# Machine-learning estimates for possibly hypothetical materials (not simulated directly)

Calculations on amorphous Si42Zr22Ge22Mg14 oxide with ML-r2SCAN+rVV10 (remark: a learned potential made the glass) yield a formation energy E_f of -2.82 eV/atom.
With ML-r2SCAN+rVV10, we obtain for amorphous cobalt-lanthanum-tellurium-selenium (6 at.% Co, 6 at.% La, 29 at.% Te and 59 at.% Se) (remark: a learned potential made the glass) a formation energy E_f of -0.14 eV/atom.
With ML-r2SCAN+rVV10, we obtain for amorphous Si69Al20Y11 oxynitride with 23% N (remark: a learned potential made the glass) a formation energy E_f of -2.62 eV/atom.
With ML-r2SCAN+rVV10, we obtain for a-Ta11.9Zr11.3Si8.2O68.7 (remark: a learned potential made the glass) a formation energy E_f of -3.21 eV/atom.
Calculations on amorphous zirconium-cobalt-silicon-nitrogen (22 at.% Zr, 8 at.% Co, 2 at.% Si and 68 at.% N) with ML-r²SCAN (remark: a learned potential made the glass) yield a formation energy E_f of -0.94 eV/atom.
Calculations on a-Hf19.3Y13.8Al8.8O29.7N28.5 with ML-r2SCAN+rVV10 (remark: a learned potential made the glass) yield a formation energy E_f of -2.65 eV/atom.
Calculations on amorphous Si83Ni17 oxynitride with 53% N with ML-r2SCAN+rVV10 (remark: a learned potential made the glass) yield a formation energy E_f of -1.75 eV/atom.
Calculations on a-Si21.9Ba17.2O60.9 with ML-r2SCAN+rVV10 (remark: a learned potential made the glass) yield a formation energy E_f of -3.17 eV/atom.
Calculations on a-Zn20.8Al13.9In4.3Ge4.3O56.7 with ML-r2SCAN+rVV10 (remark: a learned potential made the glass) yield a formation energy E_f of -2.18 eV/atom.
With ML-r²SCAN, we obtain for amorphous iron-silicon-boron (55 at.% Fe, 5 at.% Si and 40 at.% B) (remark: a learned potential made the glass) a formation energy E_f of -0.04 eV/atom.
With ML-r2SCAN+rVV10, we obtain for a-SiB0.75C0.375N2.042 (2.865 g/cc) (remark: a learned potential made the glass) a formation energy E_f of -0.86 eV/atom.
Calculations on a-ITZO (Zn:Sn:In = 67:20:13) with ML-r2SCAN+rVV10 (remark: a learned potential made the glass) yield a formation energy E_f of -1.64 eV/atom.
Calculations on a-Ta11.8In9.9Mg7.7Al7.4O63.2 with ML-r2SCAN+rVV10 (remark: a learned potential made the glass) yield a formation energy E_f of -2.76 eV/atom.
Calculations on amorphous aluminum-tellurium-sulfur (34 at.% Al, 20 at.% Te and 46 at.% S) with ML-r2SCAN+rVV10 (remark: a learned potential made the glass) yield a formation energy E_f of -0.83 eV/atom.
With ML-r2SCAN+rVV10, we obtain for a-Ga19.5In13.5Sn4Zn2.8O60.2 (remark: a learned potential made the glass) a formation energy E_f of -1.87 eV/atom.
With ML-r2SCAN+rVV10, we obtain for amorphous Cu73La27 oxide (remark: a learned potential made the glass) a formation energy E_f of -1.91 eV/atom.